Machine-learning estimates, not calculations

| Formula | Symmetry | Case | Functional | Remark | Result |
|---|---|---|---|---|---|
| zinc-blende BAs | - | Sr substituting for B beside Be replacing a B atom | estimated HSE06 | - | pair binding energy for a Fermi level at mid-gap 0.08 eV |
| α-quartz SiO2 | P3221 | Sn on Si's site next to a vacancy of Si | ML-HSE06 | - | fixed-charge binding energy (q = -1) 2.68 eV |
| β-Ga2O3 | C2/m | P at a site normally held by Ga adjacent to the Mg_Ga substitutional defect | estimated HSE06 | - | neutral-state association energy 3.41 eV |
| zircon, ZrSiO4 | - | complex of barium replacing a zirconium atom and lanthanum at a silicon site | ML-HSE06 | - | complex binding energy for total charge 0 0.97 eV |
| cuprite Cu2O | - | B at a Cu site next to a missing O atom | estimated HSE06 | - | fixed-charge binding energy for B_Cu(0) + v_O(0) → B_Cu–v_O(0) 0.13 eV |
| zinc-blende ZnS | - | Ge on interstitial sites in the 0 charge state | ML-estimated r2SCAN | - | migration barrier 0.72 eV |
| wurtzite AlN | - | first-neighbour pair formed by the Co interstitial and the Si-on-Al substitution | estimated HSE06 | - | neutral-state association energy 1.43 eV |
| diamond cubic Si | Fd-3m | S on Si's site next to interstitial Ni | surrogate HSE06 | - | binding energy, neutral complex from neutral partners 0.43 eV |
| wurtzite ZnO | - | 1NN complex of the N interstitial with one Be atom in place of a host Zn atom | surrogate HSE06 | shallow levels aren't counted | +2/+1 charge-state transition energy above the VBM 0.69 eV |
| m-HfO2 | - | 1NN complex of the Fe interstitial with substitutional Sr on the Hf site | ML-estimated HSE06 | - | binding energy of the +2 complex 2.06 eV |
| α-Al2O3 | R-3c | single O interstitial next to Fe at a site normally held by Al | surrogate HSE06 | shallow levels aren't counted | charge transition level (-3/-4) below the conduction band minimum 0.08 eV |
| 2H-MoS2 | P63/mmc | nearest-neighbor pair of a Zr atom occupying a Mo site and Se on the S site | estimated HSE06 | - | neutral complex dissociation energy -0.06 eV |
| tetragonal rutile SnO2 | - | Ba occupying one Sn site immediately neighbouring the B-on-Sn substitution | ML-predicted HSE06 | - | energy lowering upon pairing, B_Sn(0) + Ba_Sn(0) → B_Sn–Ba_Sn(0) 2 eV |
| h-BN | P63/mmc | Li on B's site next to N on B's site | ML-HSE06 | shallow levels aren't counted | CBM-referenced depth of ε(+2/+1) 5.33 eV |
| monoclinic ZrO2 | - | Al on Zr's site next to Be on Zr's site | ML-estimated HSE06 | shallow levels aren't counted | +1/0 ionization level above the VBM 0.71 eV |
| wurtzite GaN | - | Li at a Ga site paired with interstitial Ga | ML-estimated HSE06 | - | stabilization energy of the pair in Li_Ga(-2) + Ga_i(+3) → Li_Ga–Ga_i(+1) 5.58 eV |
| 4H-SiC | - | Cl occupying one C site next to Al at a site normally held by C | surrogate HSE06 | shallow levels aren't counted | ε(+3/+2) − E_V 0.18 eV |
| GaP | F-43m | Ta(i), q = +4, zinc-blende | ML-estimated r2SCAN | - | migration barrier 2.16 eV |
| Hf0.5Zr0.5O2 in hafnia's polar orthorhombic form, with Hf and Zr in alternate (001) planes | - | Ge on Zr's site next to a vacancy of Hf | ML-HSE06 | - | binding energy (positive if they attract) (Ge_Zr(0) + v_Hf(-2) → Ge_Zr–v_Hf(-2)) 0.63 eV |
| GeO2 | P3121 | interstitial S diffusion, α-quartz, charge -2 | ML-estimated HSE06 | - | migration barrier 0.47 eV |
| β-Si3N4 | - | P_Si-Zn_Si complex | estimated HSE06 | - | binding energy associated with P_Si(+1) + Zn_Si(-2) → P_Si–Zn_Si(-1) 1.48 eV |
| sinoite (Si2N2O) | - | complex of a Cr_i interstitial and an extra, interstitial sodium atom | ML-HSE06 | shallow levels aren't counted | ε(+1/-1) above the valence band maximum 4.97 eV |
| Y2O3 | Ia-3 | Cu migration by the interstitial mechanism, bixbyite, charge +2 | surrogate r2SCAN | - | migration barrier 1.29 eV |
| tetragonal SrTiO3 | - | La on Ti's site next to Y on Sr's site | ML-HSE06 | - | binding energy (positive if they attract) (La_Ti(0) + Y_Sr(+1) → La_Ti–Y_Sr(+1)) 0.01 eV |